All values below are estimates from a machine-learned model of what the named method would give, not calculations or measurements. Some random noise has been added.

As for a Nb substitutional on In neighboring an As substitutional on In (Nb<sub>In</sub>–As<sub>In</sub>) in bixbyite diindium trioxide (Ia-3, no. 206), the binding energy E<sub>b</sub> (neutral defects, positive means attraction) with ML-predicted HSE06 hybrid DFT comes out at 0.6 eV.
Entry for Te at a site normally held by Se in the first coordination shell of substitutional Bi on the W site in 1L-WSe2: ML-predicted HSE06 hybrid DFT neutral binding energy (referenced to the two isolated neutral defects, positive if pairing is favoured) = 0.2 eV.
For reference, the ML-predicted HSE06 hybrid DFT association energy for neutral defects (energy cost of separating the pair) for a Li–O defect pair (Li_Ga–Oᵢ) in As1 Ga1 is about 0.8 eV.
With the ML-predicted HSE06 hybrid DFT functional, the pairing energy for neutral pair from neutral constituents (energy released on pairing) for interstitial C next to interstitial Co in zinc-blende GaP (F-43m) works out to 2.4 eV.
ML-predicted HSE06 hybrid DFT predicts the pair binding energy (energy released on pairing) for neutral pair from neutral constituents for the S–Sc complex (Sᵢ–Sc_N) in sinoite (Si₂N₂O) to be 4.36 eV.
